ML-r2SCAN+rVV10 gives bcc Li(110) on cubic GaAs(110) (remark: this method failed a lab check) a work per unit area to separate the interface into two free surfaces of 1.65 J m⁻².